bilayer Tc3Te4Cl by ML-r2SCAN+rVV10 (remark: this method failed a lab check) => work of separation 0.335 J/m²
Fe<sub>2</sub>Te<sub>3</sub> bilayer by ML-r2SCAN+rVV10 (remark: this method failed a lab check) => work of separation 0.374 J/m²
TiNBr bilayer by ML-r2SCAN+rVV10 (remark: this method failed a lab check) => work of separation 0.245 J/m²
TiTeNi bilayer by ML-r2SCAN+rVV10 (remark: this method failed a lab check) => work of separation 0.411 J/m²